compound & symmetry & system & theory & remark & result \\
\hline
SrO & Fm3̄m & substitutional nitrogen on the oxygen site (N_O), under the most favorable growth conditions for the defect & ML-r2SCAN with HSE06 band edges & further charges may be stable & defect formation energy at mid-gap 1.00 eV \\
PdMnF₆ & R3̄ & hydrogen in an interstitial position (Hᵢ), under the most favorable growth conditions for the defect & ML-r2SCAN with HSE06 band edges & further charges may be stable & defect formation energy at mid-gap 0.51 eV \\
TiZnN₂ & Pna2₁ & substitutional aluminum on the titanium site (Al_Ti) & an ML model of the study of a defect (r2SCAN, against HSE06's band edges) & further charges may be stable & E_f(defect) at EF = (EV + EC)/2 for the most favorable chemical potentials 0.50 eV \\
InLuO₃ & C2/c & substitutional tin on the lutetium site (Sn_Lu), under the most favorable growth conditions for the defect & ML-r2SCAN with HSE06 band edges & further charges may be stable & defect formation energy at mid-gap -0.60 eV \\
MoIn₂O₆ & P4₂/mnm & substitutional niobium on the molybdenum site (Nb_Mo), under the most favorable growth conditions for the defect & ML-r2SCAN with HSE06 band edges & further charges may be stable & defect formation energy at mid-gap 1.69 eV \\
RhGeSe & P2₁ & germanium self-interstitial (Geᵢ), under the most favorable growth conditions for the defect & ML-r2SCAN with HSE06 band edges & further charges may be stable & defect formation energy at mid-gap 2.86 eV \\
VAg₃S₄ & P4̄3m & silver self-interstitial (Agᵢ), under the most favorable growth conditions for the defect & ML-r2SCAN+rVV10 with HSE06 band edges & further charges may be stable & defect formation energy at mid-gap 0.77 eV \\
Zn3Sc14O24 & Cm & Cl on O's site, in the growth that favours it most & ML-r2SCAN with HSE06 band edges & further charges may be stable & defect formation energy at mid-gap 0.78 eV \\
Cd4TeSe3 & Pmm2 & F on Se's site, in the growth that favours it most & ML-r2SCAN+rVV10 with HSE06 band edges & further charges may be stable & defect formation energy at mid-gap 0.85 eV \\
Mg2HgCdSe4 & I-42m & Al on Mg's site, in the growth that favours it most & ML-r2SCAN+rVV10 with HSE06 band edges & further charges may be stable & defect formation energy at mid-gap -0.26 eV \\
N₂H₈SnP₄O₁₃ & P1̄ & substitutional carbon on the nitrogen site (C_N), under the most favorable growth conditions for the defect & ML-r2SCAN with HSE06 band edges & further charges may be stable & defect formation energy at mid-gap 2.29 eV \\
Sn₃In₄O₁₂ & P1 & substitutional aluminum on the tin site (Al_Sn), under the most favorable growth conditions for the defect & ML-r2SCAN with HSE06 band edges & further charges may be stable & defect formation energy at mid-gap 1.70 eV \\
TiZrBa₂O₆ & Fm3̄m & substitutional nitrogen on the oxygen site (N_O), under the most favorable growth conditions for the defect & ML-r2SCAN with HSE06 band edges & further charges may be stable & defect formation energy at mid-gap 1.88 eV \\
CdHgCa₁₄O₁₆ & P4/mmm & substitutional manganese on the calcium site (Mn_Ca) & an ML model of the study of a defect (r2SCAN, against HSE06's band edges, with one trapped carrier's self-interaction removed) & further charges may be stable & E_f(defect) at EF = (EV + EC)/2 for the most favorable chemical potentials 0.82 eV \\
Al₈Mg₃Si₃P₁₄ & P1 & silicon antisite on the aluminum site (Si_Al), under the most favorable growth conditions for the defect & ML-r2SCAN with HSE06 band edges & further charges may be stable & defect formation energy at mid-gap -0.03 eV \\
BaB₂Se₄ & Cc & substitutional beryllium on the boron site (Be_B), under the most favorable growth conditions for the defect & ML-r2SCAN+rVV10 with HSE06 band edges & further charges may be stable & defect formation energy at mid-gap 0.11 eV \\